Estimates, from a fitted model

Columns: ML-estimated dielectric constant ε_∞; ML-estimated thermal conductivity [W/m·K]; ML-estimated E_g [eV]
Pb1.83Mg0.1Nb1.9O6.39 = 5.8 1.22 3.4
TbAlS3 = 6.4 1.38 2.9
Dy6Sn4S17 = 8.4 1.23 1.5
MnGeCSe = 8.1 4.79 1.7
TiNF = 6.5 7.3 2.1
CsMgF3 = 2.07 2.28 10.5
Ba3La4Mo3O18 = 4.23 1.52 3.3
Rb2CoSe2 = 3.84 1.18 2.1
Sr2Cu(FO)2 = 4.04 4.18 2.1
Nd2MgO4 = 4.22 3.12 5.0
Cs2Hf2HgCl12 = 2.99 0.438 4.4
Al0.64In0.36N (P63mc) = 4.79 21.7 3.3
Cs6GaAs3 = 6.8 0.463 0.78
LuSnB2F11 = 2.20 1.12 6.1
Fe0.05As1.9Se0.174Te2.726 = 39.0 0.89 0.66
Sn(La3O5)4 = 3.91 2.36 5.1
Pd3AuF9 = 3.49 2.30 2.0
BaCu0.98In1.02P2 = 10.7 2.07 0.9
In0.96Ga0.04As = 12.2 12.1 0.44
Cd0.81Zn0.19O = 5.1 4.13 2.5
Ba2Ni2Fe12O22 = 5.2 4.56 1.9
La4Nd6Mg3Ti5O28 = 4.69 1.98 3.6
RbZnAgBr2O7 = 3.12 0.65 3.9
TeS2 = 8.9 1.79 1.8